Task: estimate the ML model of the study of a defect (r²SCAN+rVV10, against HSE06's band edges) result for the point defect Cl_S in trigonal SiS₂ (#164) (remark: further charges may be stable).
Answer: defect's formation energy in mid-gap, under the growth that favours it 0.32 eV

Task: estimate the ML model of the study of a defect (r²SCAN, against HSE06's band edges) result for the point defect Hᵢ in tetragonal Al₂AsP (#115) (remark: further charges may be stable).
Answer: defect's formation energy in mid-gap, under the growth that favours it 1.87 eV